Estimates for ideal, clean interfaces

P-6m2 NbN(10-10) on Immm Nb3B4(001) / ML-estimated r2SCAN+rVV10 / work of separation: 3.72 J/m²
cubic Cs2GeF6(111) with a rhombohedral Sb2TeSe2(0001) overlayer / ML-estimated r2SCAN+rVV10 / work of separation: 0.16 J/m²
R-3m HgIn(10-14) on P6/mmm CoSn(20-21) / ML-estimated r2SCAN+rVV10 / work of separation: 1.74 J/m²
R-3c NdAlO3(01-12) on Fm-3m MgSe(100) / ML-estimated r2SCAN+rVV10 / work of separation: 1.06 J/m²
Fm-3m ThN(100) on P63/mmc C(0001) / ML-estimated r2SCAN+rVV10 / work of separation: 1.25 J/m²
hexagonal MoSe2(0001) with a hexagonal CdSe(0001)B overlayer / ML-estimated r2SCAN+rVV10 / work of separation: 0.32 J/m²
cubic NdCd(100) with a hexagonal Ti(0001) overlayer / ML-estimated r2SCAN+rVV10 / work of separation: 2.84 J/m²
tetragonal SnO2(101) with a rhombohedral RbLaS2(0001) overlayer / ML-estimated r2SCAN+rVV10 / work of separation: 0.39 J/m²